AlCa6Co3Zn23 [Cmmm] by ML-r²SCAN => reflectance at the dip minimum 59.9 %
LaFe2Co3Si3 [I4/mmm] by ML-r²SCAN => reflectance at the dip minimum 44.3 %
Ca2La2Pd3 [R-3m] by ML-r²SCAN => reflectance at the dip minimum 36.6 %
BiMgZn [I4/mmm] by ML-r2SCAN+rVV10 => reflectance at the dip minimum 58.3 %
Ca2Rh2Ge [Fdd2] by ML-r²SCAN => reflectance at the dip minimum 44.0 %
Ca2RhPt3Sn4 [P-4m2] by ML-r²SCAN => reflectance at the dip minimum 43.5 %
IrNb4PtZn18 [P4/mmm] by ML-r²SCAN => reflectance at the dip minimum 43.2 %
CaTaCu2Al [I-4m2] by ML-r²SCAN => reflectance at the dip minimum 49.8 %
Rh5RuV4 [P4/mmm] by ML-r²SCAN => reflectance at the dip minimum 64.2 %
Nb5O9Ra2 [P4/mmm] by ML-r²SCAN => reflectance at the dip minimum 24.0 %
Al3Zr12Ti [P4/mmm] by ML-r²SCAN => reflectance at the dip minimum 53.8 %
BaLa2Ti3O9 [P-3m1] by ML-r2SCAN+U => reflectance at the dip minimum 3.3 %
Al3Ga6La3TiZn2 [P-1] by ML-r²SCAN => reflectance at the dip minimum 54.9 %
La3MgRh [Pnma] by ML-r²SCAN => reflectance at the dip minimum 45.1 %
Th5Ag4In [P4/mmm] by ML-r²SCAN => reflectance at the dip minimum 56.2 %
AgCu4Sr [F-43m] by ML-r²SCAN => reflectance at the dip minimum 48.4 %